* Cs₂InF₅ in C2/c, at 300 K: ML-r²SCAN+U kL (no isotope scattering) 0.67 W/(m K)
* V₄Mn₃Ru in Pm: ML-r²SCAN enthalpy of formation -0.19 eV per atom
* Ba₃In₂P₄ in Pnnm: ML-r²SCAN+rVV10 electron band mass 0.258 m₀
* melt-quenched amorphous (SiO₂)₀.₅₂₈(Y₂O₃)₀.₂₅₇(Al₂O₃)₀.₁₃₂(TiO₂)₀.₀₈₃: an ML model of a learned potential mass per unit volume 3.61 g/cc